Surrogate-model predictions

C on O's site next to W on Hf's site in monoclinic HfO2 [P21/c] was studied in surrogate HSE06 (remark: shallow levels aren't counted), where its ε(+8/+6) − E_v equals 1.33 eV.